Estimates, from a fitted model

ML-estimated optical refractive index:
Rb2Mg2Cr3S12: 2.39
Rh2Au5F21 [P4_12_12]: 1.80
BrCKO: 1.58
Se0.97S0.03: 2.99
V2Zn2CuO8: 2.14
K2NaMnF6: 1.43
Rb2Pd0.97C0.03Cl6: 1.97
DyTeRhO6: 2.15
KBAsO4F [C2/c]: 1.54
NiP1.92As0.08O6: 1.65
La3Al5O12: 1.87
ClF: 1.66
ordered AlF6Na1.5Rb1.5: 1.37
OsBr2O: 3.62
NaHgBr3(H2O)2: 1.76
Ca3Fe2Ge2H12Se14: 2.31